Machine-learning estimates, not calculations

Within ML-HSE06, the nearest-neighbour pair of the Cl_i defect and P on the N sublattice in wurtzite GaN is found to have an equilibrium binding energy at the conduction band's bottom of 0.21 eV. Within estimated HSE06, a complex of In at a Ga site and a Nb atom occupying a Ga site in β-Ga2O3 is found to have a binding energy (positive if they attract) (between neutral defects) of 0.04 eV. Within surrogate HSE06, the Y-on-Sn substitution next to Hf substituting for Sn in α-SnO is found to have a binding energy in the neutral charge state of 0.03 eV. The V_Si defect directly beside an interstitial Fe atom in β-Si3N4 was studied in surrogate HSE06 (remark: shallow levels aren't counted), where its E(-1/-2) − E_VBM equals 2.45 eV. Within estimated r2SCAN, the Co interstitial in charge state 0 in ZrO2 (monoclinic) is found to have a migration energy of 2.04 eV. Within ML-predicted HSE06, a complex of Mn substituting for C and N at an interstitial site at nearest-neighbour separation in 4H-SiC (remark: shallow levels aren't counted) is found to have a transition level below conduction band (+2/+1) of 2.33 eV. The first-neighbour pair formed by the Be_Si substitutional defect and a single Ti atom replacing Si in Si2N2O [Cmc21] was studied in ML-estimated HSE06, where its binding energy (positive if they attract) (Be_Si(-2) + Ti_Si(-1) → Be_Si–Ti_Si(-3)) equals -1.19 eV. Within ML-estimated HSE06, the first-neighbour pair formed by Ti occupying one Hf site and an interstitial Ni atom in monoclinic HfO2 is found to have a binding energy associated with Ti_Hf(0) + Ni_i(+3) → Ti_Hf–Ni_i(+3) of 0.43 eV. Within surrogate HSE06, the Al vacancy and Nb substituting for Al side by side in θ-Al2O3 is found to have a complex binding energy, Nb_Al(+2) + v_Al(-2) → Nb_Al–v_Al(0) of 2.35 eV. The Al_La-Si_La complex in A-type La2O3 was studied in surrogate HSE06, where its binding energy of the pair in charge state +2 equals 0.28 eV. Within surrogate HSE06, Sr(i) in the +2 charge state in rock-salt MgO is found to have an activation energy for migration of 1.88 eV. Within ML-predicted HSE06, the Sn_Al-Ti_Al pair in wurtzite AlN (remark: shallow levels aren't counted) is found to have a +2/+1 thermodynamic level below the CBM of 2.66 eV. An extra Na atom between lattice sites immediately neighbouring Ag on the Ge sublattice in diamond-cubic Ge was studied in ML-HSE06 (remark: shallow levels aren't counted), where its charge transition level (0/-1) below the conduction band minimum equals 0.44 eV. Within estimated HSE06, the S_O-Ni_i complex in cubic In2O3 (remark: shallow levels aren't counted) is found to have a +1/0 level relative to the VBM of 2.38 eV. A nearest-neighbor pair of an iron atom at an interstitial site and a zinc atom occupying a silicon site in silicon was studied in estimated HSE06, where its energy released by the reaction Zn_Si(-2) + Fe_i(+1) → Zn_Si–Fe_i(-1) equals 1.3 eV. Mg at a site normally held by Hf and one Cl atom in an interstitial position side by side in hafnon (HfSiO4) was studied in ML-HSE06 (remark: shallow levels aren't counted), where its 0/-1 thermodynamic level (from VBM) equals 1.51 eV. C substituting for Si beside As substituting for O in α-quartz SiO2 was studied in ML-predicted HSE06 (remark: shallow levels aren't counted), where its ε(+2/+1) measured down from the conduction band edge equals 6.35 eV. The 1NN complex of S occupying one Se site with a single Ga atom replacing Se in bulk 2H-WSe2 was studied in ML-HSE06, where its stabilization energy of the pair in Ga_Se(-1) + S_Se(0) → Ga_Se–S_Se(-1) equals 0.16 eV. W on the Ge site paired with an extra, interstitial C atom in rutile GeO2 was studied in ML-HSE06 (remark: shallow levels aren't counted), where its energy of the +3/+2 transition above the valence band top equals 1.5 eV. The first-neighbour pair formed by Zr on the W sublattice and the C_S substitutional defect in 2H-WS2 [P63/mmc] was studied in surrogate HSE06 (remark: shallow levels aren't counted), where its E_C − ε(-1/-2) equals 0.69 eV. Within ML-estimated HSE06, Al on Ga's site next to Sr on In's site in CuAu-I ordered InGaAs2 (an ordered alloy) (remark: shallow levels aren't counted) is found to have a location of ε(0/-1) above the valence band edge of 0.02 eV. The Hf_C-Pt_C complex in diamond was studied in estimated HSE06 (remark: shallow levels aren't counted), where its transition level above valence band (0/-1) equals 3.18 eV. Nb_int, q = 0 in ZnSe [F-43m] (zinc-blende) was studied in estimated r2SCAN, where its long-range migration barrier equals 1.08 eV. Li on Zn's site next to S on O's site in crystalline InGaZnO4, with Ga and Zn ordered in rows was studied in ML-estimated HSE06, where its binding energy of the +1 complex equals 1.31 eV. A V_Sn vacancy paired with an extra, interstitial Fe atom in tetragonal rutile SnO2 was studied in surrogate HSE06, where its binding energy for E_F pinned at the conduction band's bottom equals 4.43 eV. Within ML-predicted HSE06, In substituting for Zn next to Te on the O site in wurtzite ZnO [P63mc] is found to have a binding energy for all-neutral constituents of 0.01 eV. The Ge-on-Zn substitution immediately neighbouring Se on the S sublattice in zinc-blende ZnS was studied in surrogate HSE06 (remark: shallow levels aren't counted), where its +2/0 level, VBM-referenced equals 1.64 eV. Within ML-estimated HSE06, the In-on-P substitution with a single As atom replacing In as its nearest neighbour in ZB InP (remark: shallow levels aren't counted) is found to have a ε(0/-1) above the valence band maximum of 1.22 eV.